## Al3RuSi2Ti21 (space group P-62m)
ML-r²SCAN results
cohesive energy per atom with spin-orbit coupling (SOC): 4.87 eV per atom